Machine-learning estimates for known or invented materials

[ML-DFT-r2SCAN] BeAlBO4 (R-3, No. 148): κ_L (avg., isotopically pure, 300 K, r2SCAN-BTE) = 36 W/(m K)
[ML-DFT-r2SCAN] Zn2OTe (Pna21, No. 33), temperature: 300: κ_L (avg., isotopically pure, 300 K, r2SCAN-BTE) = 5.1 W/(m K)
[ML-r2SCAN+U] FeReF6 (C2/m), at 300 K: lattice thermal conductivity without isotope scattering = 3.5 W/(m K)
[ML-r2SCAN+rVV10] Pm2ZnSe4 (F-43m, No. 216), 300 K: lattice thermal conductivity without isotope scattering = 2.26 W/(m K)
[ML-DFT-r2SCAN] GdAl7Nb8O32 (Pm, No. 6), 300 K: lattice thermal conductivity without isotope scattering = 5.5 W/(m K)
[ML-DFT-r2SCAN] Sr6YGa(AlO3)6 (R-3, No. 148): κ_L (avg., isotopically pure, 300 K, r2SCAN-BTE) = 1.96 W/(m K)
[ML-DFT-r2SCAN] TlPO4·H2O (P-1, No. 2), 300 K: lattice thermal conductivity without isotope scattering = 2.09 W/(m K)
[ML-r2SCAN+rVV10] HgS (Cmc21, No. 36), 300 K: lattice thermal conductivity without isotope scattering = 0.63 W/(m K)